Approximate values from a learned model for materials that may not exist (not simulated directly).

ML-r²SCAN+rVV10 with HSE06 band edges run on Au(111) (Fm3̄m) deposited on MgB₇(011) (Imma) (remark: this method failed a lab check) finished: barrier height ΦBn = 1.37 eV
ML-r²SCAN run on Pt (space group I4̄3m), single yttrium impurity atom finished: solution energy relative to the elemental solute = -3.90 eV